# ML estimates for real and hypothetical materials (not simulated directly)

Crystal, Symmetry, Method, G-modulus [GPa]
Al2CaSiO6, C2, ML-r2SCAN+U, 90